Estimates, from a fitted model

# ML-estimated Vickers hardness [GPa]; ML-estimated elastic modulus [gigapascals]; ML-estimated Debye temperature [kelvins]; ML-estimated bulk modulus B [GPa]; ML-estimated volume per atom [Å³]
ordered MnSi0.75Ge0.25 is 10.3 240 580 150 12.38
ordered Nb0.5Ta0.5B2 is 23.5 545 730 310 8.89
Cu0.7Mn0.3 is 2.59 130 330 110 12.88
niobium tantalum carbide (Nb0.15Ta0.85C) is 18.6 512 610 340 10.94
V-Al compound V0.6Al0.4 is 5.7 190 500 140 14.43
Mn2AlP2 is 6.2 140 450 90 14.97
Na4Ca2Yb4GeO12 is 7.4 140 430 100 13.20
neodymium iron rhodium boride (Nd2FeRh5B2) is 6.5 150 290 170 14.67
Ga2IrB2 is 10.7 220 370 180 11.68
calcium lithium germanide (Ca7Li5Ge11) is 3.88 76 330 48 22.0
NiAs2(H4O3)6 is 0.78 34 390 27 8.76
HO3 is 0.96 18 270 8 10.99
lanthanum nitride (LaN6) is 2.31 51 300 48 14.62
Nd0.4Tm0.6 (R-3m) is 0.64 57 170 42 31.3
InOS2Tm is 3.85 90 270 90 19.03
CYb0.6Er1.4Fe2Si2 is 8.6 190 370 130 15.07
platinum carbide (PtC) is 7.9 210 320 230 11.67
SrBa(SiO3)2 is 5.8 100 410 77 14.70
strontium zirconium tin sulfide (SrZrSnS5) is 2.40 63 270 50 23.2
Cs2ZnSb2Se5 is 1.06 26 140 18 32.6
thallium cadmium telluride (Tl4CdTe3) is 0.89 32 120 24 31.5
RbRu2Ga2 is 3.99 63 210 50 22.6
HoSi2Au2 is 3.89 130 270 120 17.98
LiLa2Si2As4 is 4.92 90 300 62 23.1
Al-Zr-Er compound Al8ZrEr9 is 3.86 100 270 73 23.2
Er-Nb-Ti compound ErNbTi is 2.06 80 220 80 21.6
La-Nd compound La0.92Nd0.08 is 0.50 38 140 28 37.1
HfP13 (Fm-3c) is 5.5 78 360 39 19.82
niobium cobalt boride (NbCoB3) is 21.8 470 770 280 8.78
Ti-In compound TiIn3 is 1.96 120 280 76 21.0
manganese titanium boride (Mn2TiB4) is 21.7 420 860 230 8.62
strontium lithium silicide (SrLi2Si) is 2.42 52 360 33 22.6